Estimates, from a fitted model

# ML-estimated band gap [eV]; ML-estimated Young's modulus [GPa]
Ag2KSbSe3: 1.7 23.4
SrGe(VO4)2: 2.9 100
ZrNF: 3.1 218
Tb4Ru3S12: 0.9 122
CsEuSbSe4: 1.0 25.9
CdIn2Se0.62Te3.38: 1.3 38.2
In0.1Al0.9Se: 2.4 42.0
Al6Fe2Cu3Se12S2: 1.5 61